Estimates for ideal, clean interfaces

{"formula": "Bi(01-12)/Mg2Si(110)", "xc": "surrogate r²SCAN+rVV10", "remark": "this method failed a lab check: work of separation", "ideal work of separation (W_sep) [J/m^2]": 0.96}
{"formula": "ScBO3(10-14)/tetragonal BaTiO3(210)", "xc": "surrogate r²SCAN+rVV10", "ideal work of separation (W_sep) [J/m^2]": 1.12}
{"formula": "TaMoN(001)/Ni5Ge3(110)", "xc": "surrogate r²SCAN+rVV10", "ideal work of separation (W_sep) [J/m^2]": 1.9}
{"formula": "Sc(0001) on N-ended Ta2N(−12−11) (ε-Fe2N structure)", "xc": "surrogate r²SCAN+rVV10", "remark": "this method has passed no lab check, and failed one on pairs that react", "separation work [J/m^2]": 4.01}
{"formula": "RuAl(110)/FeSe2(010)", "xc": "surrogate r²SCAN+rVV10", "remark": "this method failed a lab check: work of separation", "ideal work of separation (W_sep) [J/m^2]": 2.06}
{"formula": "LaZn(100)/La2BiO2(103)", "xc": "surrogate r²SCAN+rVV10", "ideal work of separation (W_sep) [J/m^2]": 1.47}
{"formula": "ScSi(111)/tetragonal GeO2(110)", "xc": "surrogate r²SCAN+rVV10", "remark": "this method failed a lab check: work of separation", "ideal work of separation (W_sep) [J/m^2]": 1.6}
{"formula": "TmIn3(111)/InGaO3(0001)", "xc": "surrogate r²SCAN+rVV10", "remark": "this method failed a lab check: work of separation", "ideal work of separation (W_sep) [J/m^2]": 1.73}